None of the values below was calculated or measured; each is a machine-learned estimate of what the named method would yield. Some random noise has been added.

For a single Mn atom replacing Hf next to vanadium at an interstitial site in HfSiO4 (remark: all defects neutral), the binding energy expected from estimated HSE06 is about 8.9 eV.
This section concerns GeO2 (P3121) containing one C atom in place of a host O atom and the Bi_Ge substitutional defect as nearest neighbours (remark: all defects neutral), whose pairwise binding energy in estimated HSE06 is 4.6 eV.
Going by estimated HSE06, the binding energy for an interstitial Nb atom in the first coordination shell of the H_O substitutional defect in MgO (Fm-3m) (remark: all defects neutral) should be about 4.1 eV.
If you need the pairing energy (isolated neutral defects minus neutral pair, positive if bound) for a complex of one Cr atom in an interstitial position and substitutional S on the O site at nearest-neighbour separation in GeO2 (P42/mnm), estimated HSE06 gives 0.55 eV.
